Output of a DFT surrogate (not first-principles results):

We ran ML-r2SCAN with HSE06 band edges on InP(001) covered by ScIr2 (remark: this method failed a lab check) and found that its Schottky barrier height for electrons is 0.2 eV. We ran ML-r2SCAN with HSE06 band edges on InGaP2(001) covered by Ti3Sb (remark: this method failed a lab check) and found that its Schottky barrier height for electrons is 0.7 eV. We ran ML-r2SCAN with HSE06 band edges on F-terminated diamond(110) covered by IrTe2 (remark: this method failed a lab check) and found that its Schottky barrier height for electrons is 1.2 eV. When Si(110) covered by HfC, with Pt segregated at the interface is calculated with ML-r2SCAN with HSE06 band edges (remark: this method failed a lab check), the Schottky barrier height for electrons is 0.6 eV. We ran ML-r2SCAN with HSE06 band edges on 4H-SiC(0001) covered by Ti (remark: this method failed a lab check) and found that its Schottky barrier height for electrons is 1.2 eV. We ran ML-r2SCAN with HSE06 band edges on CdS(000-1) covered by YCu2 (remark: this method failed a lab check) and found that its Schottky barrier height for electrons is 0.1 eV. We ran ML-r2SCAN with HSE06 band edges on ZnO(000-1) covered by YPt2 (remark: this method failed a lab check) and found that its Schottky barrier height for electrons is -0.1 eV. We ran ML-r2SCAN with HSE06 band edges on AlN(000-1) covered by V (remark: this method failed a lab check) and found that its Schottky barrier height for electrons is 1.6 eV. We ran ML-r2SCAN with HSE06 band edges on VRh3 on InGaP2(001) (remark: this method failed a lab check) and found that its Schottky barrier height for electrons is 0.8 eV. When Ti2Ga3 on 6H-SiC(0001) is calculated with ML-r2SCAN with HSE06 band edges (remark: this method failed a lab check), the Schottky barrier height for electrons is 0.7 eV. We ran ML-r2SCAN with HSE06 band edges on PdSb on AlGaAs2(110) (remark: this method failed a lab check) and found that its Schottky barrier height for electrons is 1.0 eV. When InAlAs2(001) covered by NbB is calculated with ML-r2SCAN with HSE06 band edges (remark: this method failed a lab check), the Schottky barrier height for electrons is 0.6 eV.